Surrogate-model predictions

Q: What does surrogate r2SCAN+rVV10 give for cubic Cu (111) deposited on trigonal SrZn2As2 (0001) (remark: this method failed a lab check: work of separation)?
A: The work of separation is 1.6 J m-2.

Task: estimate the surrogate r2SCAN+rVV10 result for cubic VTc (110) deposited on hexagonal WN (10-10).
Answer: work of separation 3.6 J m-2

Task: estimate the surrogate r2SCAN+rVV10 result for cubic Fe3Al (100) deposited on cubic Cu (111).
Answer: work of separation 3.1 J m-2

Task: estimate the surrogate r2SCAN+rVV10 result for rhombohedral Mo3Te4 (01-12) deposited on cubic Al (111).
Answer: work of separation 0.6 J m-2

Q: What does surrogate r2SCAN+rVV10 give for hexagonal Os (10-10) deposited on hexagonal Ta4AlC3 (0001)?
A: The work of separation is 6.3 J m-2.

Task: estimate the surrogate r2SCAN+rVV10 result for cubic Co2FeAl (111) deposited on hexagonal InGaO3 (10-12) (remark: this method failed a lab check: work of separation).
Answer: work of separation 2.1 J m-2

Task: estimate the surrogate r2SCAN+rVV10 result for orthorhombic Ba3P4 (100) deposited on cubic LuNiSb (110).
Answer: work of separation 1.6 J m-2

Q: What does surrogate r2SCAN+rVV10 give for hexagonal Tl (10-11) deposited on cubic Bi2Ir2O7 (111)?
A: The work of separation is 1.2 J m-2.

Task: estimate the surrogate r2SCAN+rVV10 result for cubic HoMg (100) deposited on hexagonal Ru7B3 (10-10).
Answer: work of separation 4.3 J m-2

Q: What does surrogate r2SCAN+rVV10 give for Pnma SrH2(100) on Pnma Sb2S3(100)?
A: The work of separation is 0.4 J m-2.

Task: estimate the surrogate r2SCAN+rVV10 result for Pnma NiSi(001) on P63/mmc Mg(10-10).
Answer: work of separation 2.3 J m-2

Q: What does surrogate r2SCAN+rVV10 give for hexagonal LaGa2 (0001) deposited on cubic Cu (100)?
A: The work of separation is 2.8 J m-2.

Q: What does surrogate r2SCAN+rVV10 give for hexagonal Ti5Si3 (10-10) deposited on tetragonal ZrSiSe (001)?
A: The work of separation is 2.3 J m-2.

Task: estimate the surrogate r2SCAN+rVV10 result for rhombohedral Mo3Te4 (10-11) deposited on tetragonal MoO2 (001).
Answer: work of separation 1.1 J m-2

Q: What does surrogate r2SCAN+rVV10 give for orthorhombic Ni3B (010) deposited on hexagonal Li3P (10-10) (remark: this method failed a lab check: work of separation)?
A: The work of separation is 2.1 J m-2.

Q: What does surrogate r2SCAN+rVV10 give for hexagonal LaZn5 (0001) deposited on monoclinic Pt5Se4 (001)?
A: The work of separation is 1.9 J m-2.